# Estimates from a network trained on simulations for real and hypothetical materials (not calculations)

Crystal, Symmetry, Theory, Remark, Result
NdSb(100)/LiZnN(100) interface, -, ML-r²SCAN+rVV10 with HSE06 band edges, this method failed a lab check; 4f levels left out, Schottky barrier height for electrons 0.93 eV
InGaP₂(100) [zincblende (110)] covered by RuO₂(100), -, ML-r²SCAN+rVV10, this method failed a lab check, work of separation 1.65 J m⁻²
Cd2(OH)2IBr, Cm, ML-r²SCAN, -, formation energy -1.04 eV/atom
Rb₄Sn₉, P2₁/m, ML-r²SCAN, -, m_h* 0.90 m0
RbAg₃Se₂, C2/m, ML-HSEsol, without LO-TO splitting, highest Γ-point phonon frequency 179 cm⁻¹
amorphous Si₀.₆₄W₀.₃₆OxNy (N/(N+O) = 0.75), -, ML-r²SCAN+rVV10, a learned potential made the glass, Young's modulus 173 GPa
GdB₆ in contact with AlN(0001), -, ML-r²SCAN with HSE06 band edges, this method failed a lab check; 4f levels left out, Schottky barrier height for electrons 1.78 eV
Li2CdSiO4, Pmn21, ML-r²SCAN, -, modulus of elasticity in shear 42.1 GPa